amorphous Ga89Ta11 oxynitride with 14% N
functional: an ML model of a learned potential
density: 4.86 g/cc